Surrogate-model predictions

[ML-r2SCAN+rVV10] orthorhombic Bi₂GeO₅(110) covered by hexagonal CoSn(101̄0) (remark: this method failed a lab check: work of separation): work of separation (WoS) = 1.43 J/m^2
[ML-r2SCAN+rVV10] trigonal HfS₂(0001) covered by cubic Ag(111) (remark: this method failed a lab check: work of separation): work of separation (WoS) = 0.66 J/m^2
[ML-r2SCAN+rVV10] cubic Na(110) covered by tetragonal SrNb₄O₆(001): work of separation (WoS) = 1.03 J/m^2
[ML-r2SCAN+rVV10] B-ended MgB₂(0001) covered by CuAu(101) (remark: this method has passed no lab check, and failed one on pairs that react): interfacial cleavage energy = 3.16 J/m^2
[ML-r2SCAN+rVV10] Pnma TiSi(210) on P6/mmm YGa2(11-20): work of separation (WoS) = 2.2 J/m^2
[ML-r2SCAN+rVV10] tetragonal In(001) covered by tetragonal Hf₂Si(001): work of separation (WoS) = 2.69 J/m^2
[ML-r2SCAN+rVV10] ZrO2-ended BaZrO₃(001) covered by Cd(0001) (remark: this method failed a lab check: a work of adhesion's change between two substrates): interfacial cleavage energy = 0.66 J/m^2
[ML-r2SCAN+rVV10] monoclinic MgGeO₃(110) covered by hexagonal Sr(0001) (remark: this method failed a lab check: work of separation): work of separation (WoS) = 0.95 J/m^2
[ML-r2SCAN+rVV10] Pm-3m SmRh(111) on Pnnm OsP2(010) (remark: this method failed a lab check: work of separation): work of separation (WoS) = 3.18 J/m^2
[ML-r2SCAN+rVV10] tetragonal Mo₂B(001) covered by hexagonal NbAu₂(101̄0): work of separation (WoS) = 5.17 J/m^2
[ML-r2SCAN+rVV10] hexagonal AlN(0001)A covered by cubic CoSi₂(111) (remark: this method failed a lab check: work of separation): work of separation (WoS) = 3.58 J/m^2
[ML-r2SCAN+rVV10] orthorhombic SnWO₄(010) covered by hexagonal Cr₂AlC(0001) (remark: this method failed a lab check: work of separation): work of separation (WoS) = 1.31 J/m^2
[ML-r2SCAN+rVV10] tetragonal TaRu(111) covered by cubic HfIr₃(100): work of separation (WoS) = 5.89 J/m^2
[ML-r2SCAN+rVV10] trigonal Sc₂C(011̄1) covered by monoclinic CuAl(101̄): work of separation (WoS) = 2.52 J/m^2
[ML-r2SCAN+rVV10] tetragonal Ti₅Se₄(100) covered by hexagonal Nb₃Se₄(101̄0): work of separation (WoS) = 1.62 J/m^2
[ML-r2SCAN+rVV10] N-ended Ta₂N(112̄1) covered by Pt(111) (remark: this method has passed no lab check, and failed one on pairs that react): interfacial cleavage energy = 3.11 J/m^2
[ML-r2SCAN+rVV10] Pm-3m MgPd(110) on F-43m InP(110) (remark: this method failed a lab check: work of separation): work of separation (WoS) = 1.43 J/m^2
[ML-r2SCAN+rVV10] cubic TmIn₃(100) covered by tetragonal RuO₂(110): work of separation (WoS) = 3.5 J/m^2
[ML-r2SCAN+rVV10] cubic Ir(110) covered by cubic VIr₃(111): work of separation (WoS) = 5.23 J/m^2
[ML-r2SCAN+rVV10] TiSi₂(001) (Cmcm) covered by cubic ZrIr₃(100): work of separation (WoS) = 5.11 J/m^2
[ML-r2SCAN+rVV10] cubic BN(110) covered by cubic SrMg(110) (remark: this method failed a lab check: work of separation): work of separation (WoS) = 1.24 J/m^2
[ML-r2SCAN+rVV10] P63/mmc C(0001) on I4/mmm Y2BiO2(101): work of separation (WoS) = 0.54 J/m^2
[ML-r2SCAN+rVV10] P42/mnm MoO2(100) on Pm-3m VIr3(100): work of separation (WoS) = 3.76 J/m^2
[ML-r2SCAN+rVV10] orthorhombic CaPtO₃(001) covered by cubic TiW(100) [bcc (100)] (remark: this method failed a lab check: work of separation): work of separation (WoS) = 4.99 J/m^2
[ML-r2SCAN+rVV10] cubic SrO(100) covered by monoclinic ZnAs₂(100): work of separation (WoS) = 0.41 J/m^2
[ML-r2SCAN+rVV10] triclinic CaGe₂O₅(101̄) covered by hexagonal ThIr₅(101̄0) (remark: this method failed a lab check: work of separation): work of separation (WoS) = 2.64 J/m^2
[ML-r2SCAN+rVV10] P63/mmc Be(10-10) on P63mc BeO(10-10) (remark: this method failed a lab check: work of separation): work of separation (WoS) = 1.1 J/m^2
[ML-r2SCAN+rVV10] TiAl(101) on Na2O(110) (antifluorite structure) (remark: this method failed a lab check: a work of adhesion's change between two substrates): interfacial cleavage energy = 1.38 J/m^2
[ML-r2SCAN+rVV10] cubic TaIr₃(110) covered by cubic HoMg(100): work of separation (WoS) = 4.69 J/m^2
[ML-r2SCAN+rVV10] trigonal CaMg₂As₂(0001) covered by hexagonal TaS₂(0001) (remark: this method failed a lab check: work of separation): work of separation (WoS) = 0.83 J/m^2
[ML-r2SCAN+rVV10] tetragonal CdAs₂(100) covered by cubic Rh(111) (remark: this method failed a lab check: work of separation): work of separation (WoS) = 2.24 J/m^2
[ML-r2SCAN+rVV10] cubic TiIr₃(100) covered by orthorhombic IrGe(011): work of separation (WoS) = 3.97 J/m^2